Surrogate-model predictions

{"compound": "iron carbide (010) (Pnma)/Cr3C(001) (Pnma) interface", "method": "ML-estimated r²SCAN+rVV10", "work of separation [J/m2]": 5.29}
{"compound": "Cu2CdSiTe4(110) (I-42m)/SrMg2N2(10-11) (P-3m1) interface", "method": "ML-estimated r²SCAN+rVV10", "work of separation [J/m2]": 0.93}
{"compound": "tin(110) (I41/amd)/Sc3InN(111) (Pm-3m) interface", "method": "ML-estimated r²SCAN+rVV10", "work of separation [J/m2]": 2.27}
{"compound": "Pmn21 TaIrTe4(001) on P4/nmm BiOI(001)", "method": "ML-estimated r²SCAN+rVV10", "remark": "this method failed a lab check: work of separation", "work of separation [J/m2]": 0.25}
{"compound": "boron phosphide (110) (F-43m)/zinc fluoride (110) (P42/mnm) interface", "method": "ML-estimated r²SCAN+rVV10", "work of separation [J/m2]": 0.99}
{"compound": "divanadium carbide (110) (Pbcn)/scandium dodecaboride (110) (Fm-3m) interface", "method": "ML-estimated r²SCAN+rVV10", "work of separation [J/m2]": 6.65}
{"compound": "copper(II) sulfide (0001) (P63/mmc)/tantalum nitride (11-20) (P-6m2) interface", "method": "ML-estimated r²SCAN+rVV10", "work of separation [J/m2]": 2.59}
{"compound": "titanium trialuminide (001) (I4/mmm)/zirconium tritelluride (001) (P21/m) interface", "method": "ML-estimated r²SCAN+rVV10", "work of separation [J/m2]": 1.82}
{"compound": "ytterbium(110) (Fm-3m)/scandium monogermanide (010) (Cmcm) interface", "method": "ML-estimated r²SCAN+rVV10", "work of separation [J/m2]": 1.54}
{"compound": "La10Si8O3(10-10) (P6/mmm)/thorium monotelluride (111) (Pm-3m) interface", "method": "ML-estimated r²SCAN+rVV10", "work of separation [J/m2]": 1.92}
{"compound": "I-42m Zr3GeO8(001) on I41/a BaWO4(001)", "method": "ML-estimated r²SCAN+rVV10", "work of separation [J/m2]": 0.88}
{"compound": "chromium(110) on magnesium tungstate (−111)", "method": "ML-estimated r²SCAN+rVV10", "remark": "this method failed a lab check: a work of adhesion's change between two substrates", "work of separation [J/m2]": 1.86}